In place of calculations or measurements, all entries below give a machine-learned model's estimate of what the named method would yield. Some random noise has been added.

Within the ML-predicted DFT (r2SCAN) approximation, the dopant segregation energy (positive if the dopant prefers the semiconductor interior to every interface site) for the oxygen interstitial at the interface that Ge (001) forms with a-TiO2 (remark: an idealized interface; a learned potential made the glass) takes the value -1.21 eV.
For reference, the ML-predicted hybrid DFT (HSE06) binding energy (positive if they attract) (between neutral defects) for a nearest-neighbor Au_{i}–Zr_{i} pair in diamond cubic Si (No. 227) is 1.2 eV.
Question: For Sr (111)/N-terminated Ta2N (-12-11) with sulfur at a coverage of 1.71 ML between film and substrate (remark: not checked against measurements), what is the impurity-modified work of separation in ML-predicted DFT (r2SCAN)? Answer: about 0.8 J/m^2.
For a system consisting of the Ti2Ga3/Si (111) interface with an extra fluorine atom between lattice sites (remark: an idealized interface), the ML-predicted DFT (r2SCAN) energy of segregation (dopant at the optimal interface site minus dopant in the semiconductor) is -1.6 eV.
The ML-predicted hybrid DFT (HSE06) functional places the interstitial-to-cluster binding energy for a vacant site bordered by one Zn in substitutional positions in diamond cubic silicon (Fd-3m, cubic) after capturing platinum at an interstitial site (remark: all defects neutral) at about 4.5 eV.
The short answer is that the ML-predicted hybrid DFT (HSE06) association energy for neutral pair from neutral constituents (positive if bound) for the copper–strontium complex (Cu$_{i}$–Sr$_{Ge}$) in Ge is 2.0 eV.
The short answer is that the ML-predicted hybrid DFT (HSE06) total cluster binding energy for the SnBe3V cluster in diamond-cubic Ge (remark: all defects neutral) is about 2.2 eV.
For the (Sb_O + C_i) complex in C-type scandium sesquioxide, the ML-predicted hybrid DFT (HSE06) binding energy (positive if they attract) (between neutral defects) is 1.9 eV.
For B-terminated NbB2 (0001) coated with Os (0001), with an amount of nitrogen equivalent to 0.44 ML at the boundary (remark: this method has passed no lab check, and failed one on pairs that react), ML-predicted r2SCAN+rVV10 gives the relaxed adhesion energy (work per area to split the interface, minimized over which surface keeps the impurity) as about 2.3 J/m^2.
At the ML-predicted hybrid DFT (HSE06) level, the neutral-interstitial binding energy for diamond cubic Si containing oxygen at an interstitial site attached to a monovacancy with three Zn substituted in its first shell is 2.10 eV.
System: tin on a host lattice site at the a-In0.9P0.1O1.6/Si (001) interface (remark: an idealized interface; a learned potential made the glass); functional: ML-predicted DFT (r2SCAN); segregation energy (final minus initial energy as the dopant leaves the semiconductor interior for the best interface site): -0.29 eV.
Using ML-predicted hybrid DFT (HSE06), we find that the binding energy of the complex (positive = bound) for neutral pair from neutral constituents for a defect pair of an interstitial tungsten atom and an interstitial palladium atom in diamond cubic silicon is 0.84 eV.
Property: energy of segregation (dopant at the optimal interface site minus dopant in the semiconductor); system: an extra sulfur atom between lattice sites at an interface site in the HfW2/Si (110) stack (remark: an idealized interface); ML-predicted DFT (r2SCAN) value: about -3.16 eV.
The ML-predicted hybrid DFT (HSE06) value of the overall binding energy for a monovacancy with two Te and two In substituted in its first shell in α-germanium (remark: all defects neutral) is 6.1 eV.
System: the Mg-Mo pair (MgAl–MoAl) in rhombohedral AlLaO3; functional: ML-predicted hybrid DFT (HSE06); binding energy of the complex (neutral defects, positive = bound): 1.53 eV.
Q: What is the ML-predicted r2SCAN+rVV10 work of separation after relaxation for a layer of Ir (111) on a substrate of Ti-terminated Ti5Si3 (10-11) with fluorine at a coverage of 0.26 ML sandwiched between them (remark: this method has passed no lab check, and failed one on pairs that react)? A: about 3.5 J/m^2.
Next is the gallium-on-Ge substitution at the boundary between Ge (111) and a film of Sc (hcp) (remark: an idealized interface), where ML-predicted DFT (r2SCAN) puts the dopant segregation energy (best interface site relative to the semiconductor interior, negative if the interface is preferred) at -0.2 eV.
